Surrogate-model predictions

IGZO (P2/m), F_O–Zr_In, alloy with ordered site occupancy by estimated HSE06 -> pairing energy for (F_O-Zr_In) (q = +2) formed from F_O (q = +1) + Zr_In (q = +1) (isolated defects minus complex) -0.25 eV
alpha-alumina (R-3c), As_O–Ga_Al by ML-estimated HSE06 -> pairing energy for E_F at midgap (isolated defects minus complex) 0.47 eV
2H-tungsten diselenide, Ti_W–Be_i by ML-HSE06 -> pairing energy for neutral pair from neutral constituents (isolated defects minus complex) 3.26 eV
HfZrO4 (Pc), C on O's site next to P on Zr's site, an ordered alloy by ML-estimated HSE06 -> pairing energy for (C_O-P_Zr) (q = +3) formed from C_O (q = +2) + P_Zr (q = +1) (isolated defects minus complex) 2.62 eV
gallium nitride, Be_Ga–O_i by ML-HSE06 -> pairing energy for E_F at the VBM (isolated defects minus complex) 1.66 eV
o-hafnium oxide (Pca2_1), Br_O–Mn_i by ML-HSE06 -> pairing energy for (Br_O-Mn_i) (q = +4) formed from Br_O (q = +1) + Mn_i (q = +3) (isolated defects minus complex) -0.33 eV
germanium, Si_Ge–Cl_i by surrogate HSE06 -> pairing energy for neutral pair from neutral constituents (isolated defects minus complex) 0.22 eV
alpha-quartz silica (P3_221), C_Si–Te_O by ML-estimated HSE06 -> pairing energy for (C_Si-Te_O) (q = +2) formed from C_Si (q = +1) + Te_O (q = +1) (isolated defects minus complex) 2.72 eV